interface between Si<sub>0.9</sub>Ca<sub>0.1</sub>Te<sub>1.9</sub> and GaN / ML-r2SCAN with hybrid band edges (remark: a learned potential made the glass; this method failed a lab check) / electron barrier: 1.18 eV
2L-Lu<sub>3</sub>Te<sub>4</sub> / ML-r2SCAN+rVV10 (remark: this method failed a lab check) / work of separation: 0.305 J/m²
tetragonal YAuOS (P4/nmm, tetragonal), vacancy on the oxygen sublattice (VO) / ML-r2SCAN with HSE06 band edges (remark: further charges may be stable) / transition level above valence band (+1/0): 1.35 eV
K3Nb2S11 (C2/c), (31-1) surface, from the bulk band edges / ML-DFT-HSE06 / ionization potential: 5.22 eV